Rough figures, taken from calculations and perturbed at random

crystal, symmetry, system, theory, remark, result
bixbyite In2O3, Ia-3, Al on In's site next to N on O's site, approximate HSE06, -, +2/+1 ionization level above the VBM 1.87 eV
4H-SiC, -, germanium substituting for silicon next to a V_Si vacancy, approximate HSE06, Ge_Si–v_Si can rearrange into a lower defect, (-1/-2) level measured from the valence band maximum 2.37 eV
wurtzite GaN, -, C_N-Zn_Ga pair, approximate HSE06, -, ε(-1/-2) above the valence band maximum 1.95 eV
bulk hexagonal BN, -, nearest-neighbor pair of Si at a B site and a Mg atom occupying a B site, approximate HSE06, -, position of the +2/+1 level above the VBM 0.13 eV
polar orthorhombic HfO2, -, C on O's site next to a vacancy of O, approximate HSE06, the host may rearrange around C_O–v_O(+6); C_O–v_O(+6) may not be converged, transition level above valence band (+6/+3) 2.18 eV
beta-Ga2O3, C2/m, Li on Ga's site next to N on O's site, approximate HSE06, -, transition level above valence band (+1/0) 2.18 eV
sapphire (Al2O3), -, first-neighbour pair formed by the La-on-Al substitution and the Mg-on-Al substitution, approximate HSE06, the host may rearrange around La_Al–Mg_Al(+1), ε(+2/+1) above the valence band maximum 0.18 eV
wurtzite AlN, -, Zn_Al substitution paired with substitutional zinc on the aluminum sublattice, approximate HSE06, -, thermodynamic charge transition level (-1/-2) from the valence band 1.7 eV